Estimated by a model fitted to DFT

With ML-estimated r2SCAN+rVV10, we obtain for Fm-3m ThP(100) on Pm-3n V3Sn(110) a work of separation (WoS) of 3.07 J/m².
Calculations on TiRu(100) (Pm-3m)/RuP2(001) (Pnnm) with ML-estimated r2SCAN+rVV10 (remark: this method failed a lab check: work of separation) yield a work of separation (WoS) of 4.16 J/m².
With ML-estimated r2SCAN+rVV10, we obtain for I4/mmm NbPd3(112) on I4/mmm Ba2PbO4(110) (remark: this method failed a lab check: work of separation) a work of separation (WoS) of 2.87 J/m².
With ML-estimated r2SCAN+rVV10, we obtain for Pnma BaCu2S2(001) on F-43m CdTe(111)B a work of separation (WoS) of 0.8 J/m².
With ML-estimated r2SCAN+rVV10, we obtain for MgBe2N2(0001) (P-3m1)/K2S(110) (Fm-3m) a work of separation (WoS) of 0.41 J/m².
With ML-estimated r2SCAN+rVV10, we obtain for BaCO3(101) (Pnma)/Si(100) (Fd-3m) a work of separation (WoS) of 0.85 J/m².
Calculations on YAg(100) (Pm-3m)/Pt2Te3(0001) (R-3m) with ML-estimated r2SCAN+rVV10 yield a work of separation (WoS) of 2.19 J/m².
Calculations on Pmmn TaNi3(001) on P42/mnm GeO2(101) with ML-estimated r2SCAN+rVV10 (remark: this method failed a lab check: work of separation) yield a work of separation (WoS) of 2.55 J/m².
Calculations on RuB2(001) (Pmmn)/BaPd(010) (Cmcm) with ML-estimated r2SCAN+rVV10 yield a work of separation (WoS) of 2.25 J/m².
Calculations on Ir(001) on LaOCl(001) (matlockite structure) with ML-estimated r2SCAN+rVV10 (remark: this method failed a lab check: a work of adhesion's change between two substrates) yield an interfacial cleavage energy of 0.81 J/m².
Calculations on Cr3C(010) (Pnma)/Cr(100) (Im-3m) with ML-estimated r2SCAN+rVV10 yield a work of separation (WoS) of 4.71 J/m².
Calculations on Pm-3m ScPt3(100) on Fm-3m LaSe(100) with ML-estimated r2SCAN+rVV10 yield a work of separation (WoS) of 2.76 J/m².
Calculations on Zn(0001) on WB(112) (α-MoB structure) with ML-estimated r2SCAN+rVV10 (remark: this method has passed no lab check, and failed one on pairs that react) yield an interfacial cleavage energy of 2.19 J/m².
Calculations on Fm-3m HfB12(111) on P6/mmm HfB2(0001) with ML-estimated r2SCAN+rVV10 yield a work of separation (WoS) of 8.65 J/m².
Calculations on Y2C(0001) (R-3m)/ZnSnP2(101) (I-42d) with ML-estimated r2SCAN+rVV10 (remark: this method failed a lab check: work of separation) yield a work of separation (WoS) of 2.29 J/m².
Calculations on SnF4(001) (I4/mmm)/PtAs2(100) (Pa-3) with ML-estimated r2SCAN+rVV10 yield a work of separation (WoS) of 0.38 J/m².
Calculations on AlN(10-10) (P63mc)/SrY2O4(001) (Pnma) with ML-estimated r2SCAN+rVV10 yield a work of separation (WoS) of 1.77 J/m².
With ML-estimated r2SCAN+rVV10, we obtain for Mo2B(001) (I4/mcm)/LiTl(100) (Pm-3m) a work of separation (WoS) of 2.27 J/m².
With ML-estimated r2SCAN+rVV10, we obtain for HfB12(111) (Fm-3m)/PtSn2(111) (Fm-3m) a work of separation (WoS) of 1.72 J/m².
Calculations on Fm-3m SnF3(110) on Fm-3m NaI(110) with ML-estimated r2SCAN+rVV10 yield a work of separation (WoS) of 0.26 J/m².
Calculations on Pd3S(001) (Cmcm)/Nd2O2S(0001) (P-3m1) with ML-estimated r2SCAN+rVV10 (remark: this method failed a lab check: work of separation) yield a work of separation (WoS) of 1.21 J/m².
With ML-estimated r2SCAN+rVV10, we obtain for La2SiO5(100) covered by Sn(100) (remark: this method failed a lab check: a work of adhesion's change between two substrates) an interfacial cleavage energy of 0.67 J/m².
With ML-estimated r2SCAN+rVV10, we obtain for Ba2ZrS4(001) (I4/mmm)/K2PdCl6(111) (Fm-3m) a work of separation (WoS) of 0.54 J/m².
With ML-estimated r2SCAN+rVV10, we obtain for Mo2B(211) (I4/mcm)/AgBr(100) (Fm-3m) (remark: this method failed a lab check: work of separation) a work of separation (WoS) of 1.61 J/m².